Machine-learning estimates, not calculations

B2 TiTc(110)/orthorhombic K₂Se₃(100) junction | ML-r2SCAN+rVV10 (remark: this method failed a lab check: work of separation) | work of separation: 2.4 J/m²
cubic CuI(111)B/cubic BaF₂(111) junction | ML-r2SCAN+rVV10 | work of separation: 0.3 J/m²
hexagonal Tc(101̄0)/tetragonal CdSiAs₂(110) junction | ML-r2SCAN+rVV10 (remark: this method failed a lab check: work of separation) | work of separation: 2.7 J/m²
tetragonal Nb₃Si₂(110)/tetragonal CuInS₂(110) junction | ML-r2SCAN+rVV10 (remark: this method failed a lab check: work of separation) | work of separation: 2.7 J/m²
cubic MgPd(110)/cubic HoTl(110) junction | ML-r2SCAN+rVV10 | work of separation: 2.1 J/m²
B₂₇-TiB(210)/cubic CaS(100) junction | ML-r2SCAN+rVV10 (remark: this method failed a lab check: work of separation) | work of separation: 1.2 J/m²
SrVO₃(110)–Au(001) interface | ML-r2SCAN+rVV10 (remark: this method has passed no lab check, and failed one on pairs that react) | work of separation: 0.9 J/m²
Cmcm HfTe5(010) on C2/m Ni3Sn4(20-1) | ML-r2SCAN+rVV10 | work of separation: 0.8 J/m²
LiCl(001)–Bi(0001) interface | ML-r2SCAN+rVV10 (remark: this method failed a lab check: a work of adhesion's change between two substrates) | work of separation: 0.2 J/m²
B-ended YB₂(0001)–V(110) interface | ML-r2SCAN+rVV10 (remark: this method has passed no lab check, and failed one on pairs that react) | work of separation: 7 J/m²
hexagonal Zr₅Si₃(101̄0)/trigonal Si₃N₄(101̄0) junction | ML-r2SCAN+rVV10 (remark: this method failed a lab check: work of separation) | work of separation: 3.8 J/m²
tetragonal YB₄(110)/tetragonal CuGaS₂(110) junction | ML-r2SCAN+rVV10 (remark: this method failed a lab check: work of separation) | work of separation: 1.7 J/m²
P42/mnm MoO2(101) on Pnma LaCrO3(110) | ML-r2SCAN+rVV10 (remark: this method failed a lab check: work of separation) | work of separation: 2.2 J/m²
tetragonal TiGa₃(112)/β-Mo₂N(100) junction | ML-r2SCAN+rVV10 | work of separation: 2.9 J/m²
orthorhombic Ir₂Si(001)/cubic CuCl(100) junction | ML-r2SCAN+rVV10 (remark: this method failed a lab check: work of separation) | work of separation: 1.4 J/m²
Fm-3m NiO(100) on R-3m CuFeO2(01-12) | ML-r2SCAN+rVV10 | work of separation: 1.9 J/m²
cubic TiRu(100)/rhombohedral Sb₂Te₃(0001) junction | ML-r2SCAN+rVV10 (remark: this method failed a lab check: work of separation) | work of separation: 2.5 J/m²
tetragonal Ta₅Ge₃(110)/monoclinic InTaO₄(010) junction | ML-r2SCAN+rVV10 (remark: this method failed a lab check: work of separation) | work of separation: 2.6 J/m²
I4/mmm In(101) on Pnma SrCO3(001) | ML-r2SCAN+rVV10 (remark: this method failed a lab check: work of separation) | work of separation: 0.4 J/m²
fcc Cu(100)/cubic Pd₃Sn(100) junction | ML-r2SCAN+rVV10 | work of separation: 3.6 J/m²
monoclinic TiO(201)/hexagonal Hf(0001) junction | ML-r2SCAN+rVV10 | work of separation: 3.1 J/m²
tetragonal AlInAs₂(001) [zincblende (100)]/tetragonal InGaP₂(100) [zincblende (110)] junction | ML-r2SCAN+rVV10 | work of separation: 0.9 J/m²
cubic YB₁₂(111)/tetragonal MnO₂(101) junction | ML-r2SCAN+rVV10 (remark: this method failed a lab check: work of separation) | work of separation: 3.5 J/m²
rhombohedral Ti₈C₅(0001)/B2 ErMg(111) junction | ML-r2SCAN+rVV10 | work of separation: 3.2 J/m²